Surrogate-model predictions

formula & space group & system & method & remark & result \\
\hline
alpha-quartz silicon(IV) oxide & P3221 & Sn-Ga pair (Sn_Si–Ga_Si) & ML-HSE06 & shallow levels aren't counted & (0/−1) level's depth below the conduction band minimum 6.2 eV \\
monoclinic hafnium(IV) oxide & - & Mn-Ti pair (Mn_i–Ti_Hf) & surrogate HSE06 & shallow levels aren't counted & (+1/0) level relative to the valence band maximum 3.35 eV \\